Output of a DFT surrogate (not simulated directly).

crystal & symmetry & case & theory & remark & result \\
\hline
Cr1 O3 Ti17 & P1 & - & ML-r²SCAN & - & formation energy -0.82 eV per atom \\
Si0.55Al0.45O0.963N0.542 glass & - & - & ML-r2SCAN+rVV10 & a learned potential made the glass & Young's modulus 159 GPa \\
crystalline W3Ni on a-HfO2 & - & - & ML-r²SCAN & a learned potential made the glass & unrelaxed work of separation 2.96 J/m² \\
In4 Mg2 Y3 & C2/m & - & ML-r²SCAN & - & bulk modulus 59 GPa \\
Hf3 In2 Ir1 & P-3m1 & (10-10) surface & ML-r²SCAN & - & work function 4.01 eV \\
Ba14 La4 O11 Sb6 & P3m1 & N dopant on an O site (N_{O}) & ML-r2SCAN+rVV10 with HSE06 band edges & further charges may be stable & transition level above valence band (0/-1) 0.07 eV \\
Ca5 Pb1 Se8 Sr2 & C2/m & - & ML-r2SCAN+rVV10 & - & hole mass 1.44 m_e \\
Ba4 Mn3 Te10 & Cmce & Va_{Te} migration, ion charge: -2, path: the easiest & ML-r2SCAN+U on a learned potential's paths & - & migration barrier 0.69 eV \\
SbS2 & P21 & (10-1) surface, from the bulk band edges & ML-r2SCAN+rVV10 & - & ionization potential 5.38 eV \\
AgMg(110) coating on BeAl2O4(100) & - & - & ML-r2SCAN+rVV10 with HSE06 band edges & - & electron barrier 4.19 eV \\
Ir5 Mg1 Zn4 & P4/mmm & - & ML-r²SCAN & - & plasma frequency 7.28 eV \\
Al2 In2 O14 Pb1 Sr7 & Cmc21 & - & ML-r²SCAN & - & hole mass 2.93 m_e \\
Li1 Se2 Ta1 & Pnnm & - & ML-HSE & - & predicted band gap 1.07 eV \\
Al2 S5 Zn2 & C2 & - & ML-r²SCAN & - & predicted band gap 3.41 eV \\
amorphous Si0.9Ga0.1O1.95 on Ge & - & - & ML-r2SCAN with hybrid band edges & a learned potential made the glass; this method failed a lab check & electron barrier 3.96 eV \\
Mn1 O6 Sr2 Te1 & I4/m & - & ML-r2SCAN+U & without LO-TO splitting & highest zone-center phonon frequency 716 cm⁻¹ \\
Ca1 O5 Ti2 & Pbam & Al dopant on a Ti site (Al_{Ti}), defect formation energy minimized over growth conditions & ML-r2SCAN with HSE06 band edges & further charges may be stable & formation energy with Fermi level in mid gap 0.44 eV \\
In0.3125Al0.4375Ga0.25N/In0.1875Al0.375Ga0.4375N interface grown on GaN(10−10) & - & - & ML-HSE06 + SOC & this method failed a lab check & hole barrier from the first layer into the second 0.10 eV \\
Au18 Cu2 Fe1 Pt15 & C2/m & - & ML-r²SCAN & - & plasma frequency 4.71 eV \\
Ag1 In1 Te4 Zn2 & I-42m & (102) surface & ML-r2SCAN+rVV10 & - & surface energy 0.42 J/m² \\
C4H4ClCuN2S & P-1 & - & ML-HSE & - & predicted band gap 2.59 eV \\
Zn3BeS4 & I-42m & Li on Zn's site & ML-r2SCAN with HSE06 band edges & further charges may be stable & transition level above valence band (+1/0) 0.20 eV \\
mercuric sulfide (HgS) & P42/m & migration of the Hg interstitial, ion charge: 2, path: the easiest & ML-HSE06 on a learned potential's paths & - & migration barrier 0.34 eV \\
Al2 In1 N3 & Cmc21 & - & ML-r2SCANh & - & static dielectric constant 9.2 \\